formula; theory; remark; result
β-Al₀.₇₅Ga₁.₂₅O₃/β-Al₀.₂₅In₀.₂₅Ga₁.₅O₃, strained to β-AlIn₀.₂₅Ga₀.₇₅O₃ (−201); an ML model of a dielectric-dependent hybrid + spin-orbit coupling; this method failed a lab check; conduction band offset of β-Al₀.₂₅In₀.₂₅Ga₁.₅O₃ with respect to β-Al₀.₇₅Ga₁.₂₅O₃ -0.5 eV
PbZrO₃/KTaO₃, strained to Na₀.₅Ag₀.₅NbO₃ (001); an ML model of a dielectric-dependent hybrid + spin-orbit coupling; this method failed a lab check; conduction band offset of KTaO₃ with respect to PbZrO₃ -0.5 eV
PbHf₀.₇₅Ge₀.₂₅O₃/PbHf₀.₂₅Ti₀.₇₅O₃, strained to K₀.₅Na₀.₅Ta₀.₂₅Nb₀.₇₅O₃ (001); an ML model of a dielectric-dependent hybrid + spin-orbit coupling; this method failed a lab check; conduction band offset of PbHf₀.₂₅Ti₀.₇₅O₃ with respect to PbHf₀.₇₅Ge₀.₂₅O₃ -0.4 eV
β-Ga2O3/β-Al0.25In0.5Ga1.25O3 on β-Al1.5In0.25Ga0.25O3(010); an ML model of a dielectric-dependent hybrid + spin-orbit coupling; this method failed a lab check; conduction band offset of β-Al₀.₂₅In₀.₅Ga₁.₂₅O₃ with respect to β-Ga₂O₃ -0.4 eV
β-Al₁.₅In₀.₅O₃/β-Al₁.₂₅In₀.₂₅Ga₀.₅O₃, strained to β-AlIn₀.₂₅Ga₀.₇₅O₃ (010); an ML model of a dielectric-dependent hybrid + spin-orbit coupling; this method failed a lab check; conduction band offset of β-Al₁.₂₅In₀.₂₅Ga₀.₅O₃ with respect to β-Al₁.₅In₀.₅O₃ -0.1 eV
LaGaO₃/PbZr₀.₂₅Ti₀.₇₅O₃, strained to Ba₀.₅Sr₀.₅Zr₀.₂₅Ge₀.₇₅O₃ (001); an ML model of a dielectric-dependent hybrid + spin-orbit coupling; this method failed a lab check; conduction band offset of PbZr₀.₂₅Ti₀.₇₅O₃ with respect to LaGaO₃ -2.1 eV
KNbO₃/SrHfO₃, strained to BaSnO₃ (001); an ML model of a dielectric-dependent hybrid + spin-orbit coupling; this method failed a lab check; conduction band offset of SrHfO₃ with respect to KNbO₃ 3.0 eV
β-In0.25Ga1.75O3/β-Al0.75In0.5Ga0.75O3 on β-AlGaO3(−201); an ML model of a dielectric-dependent hybrid + spin-orbit coupling; this method failed a lab check; conduction band offset of β-Al₀.₇₅In₀.₅Ga₀.₇₅O₃ with respect to β-In₀.₂₅Ga₁.₇₅O₃ 0.2 eV
PbTiO₃/AgNb₀.₂₅Sb₀.₇₅O₃, strained to BiAl₀.₂₅Sc₀.₇₅O₃ (001); an ML model of a dielectric-dependent hybrid + spin-orbit coupling; this method failed a lab check; conduction band offset of AgNb₀.₂₅Sb₀.₇₅O₃ with respect to PbTiO₃ -0.9 eV
La0.5Y0.5Al0.5In0.5O3/LaAlO3 on LaGaO3(001); an ML model of a dielectric-dependent hybrid + spin-orbit coupling; this method failed a lab check; conduction band offset of LaAlO₃ with respect to La₀.₅Y₀.₅Al₀.₅In₀.₅O₃ -0.8 eV
LaScO3/BiAl0.25Sc0.75O3 on KNbO3(001); an ML model of a dielectric-dependent hybrid + spin-orbit coupling; this method failed a lab check; conduction band offset of BiAl₀.₂₅Sc₀.₇₅O₃ with respect to LaScO₃ -1.9 eV
NaTa₀.₂₅Nb₀.₇₅O₃/LaAl₀.₅In₀.₅O₃, strained to Ba₀.₅Pb₀.₅TiO₃ (001); an ML model of a dielectric-dependent hybrid + spin-orbit coupling; this method failed a lab check; conduction band offset of LaAl₀.₅In₀.₅O₃ with respect to NaTa₀.₂₅Nb₀.₇₅O₃ 2.8 eV
BaTi₀.₅Ge₀.₅O₃/La₀.₅Y₀.₅ScO₃, strained to LaScO₃ (001); an ML model of a dielectric-dependent hybrid + spin-orbit coupling; this method failed a lab check; conduction band offset of La₀.₅Y₀.₅ScO₃ with respect to BaTi₀.₅Ge₀.₅O₃ 2.1 eV
Ba₀.₅Sr₀.₅ZrO₃/LaSc₀.₂₅Lu₀.₇₅O₃, strained to Sr₀.₅Pb₀.₅HfO₃ (001); an ML model of a dielectric-dependent hybrid + spin-orbit coupling; this method failed a lab check; conduction band offset of LaSc₀.₂₅Lu₀.₇₅O₃ with respect to Ba₀.₅Sr₀.₅ZrO₃ 1.7 eV
BaHf₀.₇₅Ti₀.₂₅O₃/BaSn₀.₇₅Ge₀.₂₅O₃, strained to LaGa₀.₂₅Sc₀.₇₅O₃ (001); an ML model of a dielectric-dependent hybrid + spin-orbit coupling; this method failed a lab check; conduction band offset of BaSn₀.₇₅Ge₀.₂₅O₃ with respect to BaHf₀.₇₅Ti₀.₂₅O₃ -1.9 eV
BaSn₀.₅Ge₀.₅O₃/BaTiO₃, strained to KNbO₃ (001); an ML model of a dielectric-dependent hybrid + spin-orbit coupling; this method failed a lab check; conduction band offset of BaTiO₃ with respect to BaSn₀.₅Ge₀.₅O₃ 1.5 eV
Y₀.₅Bi₀.₅Ga₀.₂₅Lu₀.₇₅O₃/PbTiO₃, strained to CaSnO₃ (001); an ML model of a dielectric-dependent hybrid + spin-orbit coupling; this method failed a lab check; conduction band offset of PbTiO₃ with respect to Y₀.₅Bi₀.₅Ga₀.₂₅Lu₀.₇₅O₃ -1.7 eV
β-Al0.75In0.5Ga0.75O3/β-Al1.5In0.5O3 on β-Ga2O3(−201); an ML model of a dielectric-dependent hybrid + spin-orbit coupling; this method failed a lab check; conduction band offset of β-Al₁.₅In₀.₅O₃ with respect to β-Al₀.₇₅In₀.₅Ga₀.₇₅O₃ 0.8 eV
β-Al₀.₇₅In₀.₂₅GaO₃/β-Al₁.₂₅Ga₀.₇₅O₃, strained to β-Ga₂O₃ (−201); an ML model of a dielectric-dependent hybrid + spin-orbit coupling; this method failed a lab check; conduction band offset of β-Al₁.₂₅Ga₀.₇₅O₃ with respect to β-Al₀.₇₅In₀.₂₅GaO₃ 0.5 eV
LaAl₀.₅Y₀.₅O₃/KNbO₃, strained to SrZr₀.₇₅Sn₀.₂₅O₃ (001); an ML model of a dielectric-dependent hybrid + spin-orbit coupling; this method failed a lab check; conduction band offset of KNbO₃ with respect to LaAl₀.₅Y₀.₅O₃ -3.6 eV
β-Al₀.₅Ga₁.₅O₃/β-Al₁.₂₅In₀.₅Ga₀.₂₅O₃, strained to β-Ga₂O₃ (001); an ML model of a dielectric-dependent hybrid + spin-orbit coupling; this method failed a lab check; conduction band offset of β-Al₁.₂₅In₀.₅Ga₀.₂₅O₃ with respect to β-Al₀.₅Ga₁.₅O₃ 0.1 eV
BiGaO₃/Ca₀.₅Pb₀.₅Hf₀.₇₅Ti₀.₂₅O₃, strained to Ba₀.₅Ca₀.₅GeO₃ (001); an ML model of a dielectric-dependent hybrid + spin-orbit coupling; this method failed a lab check; conduction band offset of Ca₀.₅Pb₀.₅Hf₀.₇₅Ti₀.₂₅O₃ with respect to BiGaO₃ 0.2 eV
PbTiO₃/Ba₀.₅Sr₀.₅TiO₃, strained to LSAT (001); an ML model of a dielectric-dependent hybrid + spin-orbit coupling; this method failed a lab check; conduction band offset of Ba₀.₅Sr₀.₅TiO₃ with respect to PbTiO₃ 0.0 eV
KNb0.75Sb0.25O3/LaSc0.25Lu0.75O3 on BaZrS3(001); an ML model of a dielectric-dependent hybrid + spin-orbit coupling; this method failed a lab check; conduction band offset of LaSc₀.₂₅Lu₀.₇₅O₃ with respect to KNb₀.₇₅Sb₀.₂₅O₃ 3.9 eV